At the ML-r2SCAN+rVV10 shifted to the HSE06 gap level, As3 Cs2 Cu1 Li6 Mg3 Sb2 (P-1, #2) shows an estimated onset energy in excess of the band gap E<sub>g</sub> of 0.418 eV.

According to ML-r2SCAN+rVV10 shifted to the HSE06 gap, Cs2CeAg2Se4 (C2/m) has an estimated onset energy in excess of the band gap E<sub>g</sub> of 0.333 eV.

According to ML-r2SCAN shifted to the HSE06 gap, Sr2Sb2O5 (P21/m) has an estimated onset energy in excess of the band gap E<sub>g</sub> of 0.221 eV.

According to ML-r2SCAN+U+rVV10 shifted to the HSE06 gap, YAgMnCl6 (P-31c) has an estimated onset energy in excess of the band gap E<sub>g</sub> of 0.244 eV.

At the ML-r2SCAN+rVV10 shifted to the HSE06 gap level, SrPd2O2Cl2 (C2/m) shows an estimated onset energy in excess of the band gap E<sub>g</sub> of 0.379 eV.

At the ML-r2SCAN shifted to the HSE06 gap level, Ag6 Cd3 S6 Se4 Sn3 Te2 (Fmm2, #42) shows an estimated onset energy in excess of the band gap E<sub>g</sub> of 0.073 eV.

At the ML-r2SCAN+U shifted to the HSE06 gap level, F1 Fe2 H3 O3 (C2/m, #12) shows an estimated onset energy in excess of the band gap E<sub>g</sub> of 1.092 eV.

At the ML-r2SCAN shifted to the HSE06 gap level, B1 Ge1 Li1 O3 (Cc, #9) shows an estimated onset energy in excess of the band gap E<sub>g</sub> of 0.265 eV.

According to ML-r2SCAN shifted to the HSE06 gap, O9 Si4 Sr1 (P321, #150) has an estimated onset energy in excess of the band gap E<sub>g</sub> of 0.587 eV.

According to ML-r2SCAN+U shifted to the HSE06 gap, K1 Mo1 O8 P2 (C2/m, #12) has an estimated onset energy in excess of the band gap E<sub>g</sub> of 0.210 eV.

At the ML-r2SCAN shifted to the HSE06 gap level, Cu1 In1 Pt1 S4 (I-4, #82) shows an estimated onset energy in excess of the band gap E<sub>g</sub> of 0.157 eV.

At the ML-r2SCAN shifted to the HSE06 gap level, K2Ba2(SO4)3 (P213) shows an estimated onset energy in excess of the band gap E<sub>g</sub> of 0.916 eV.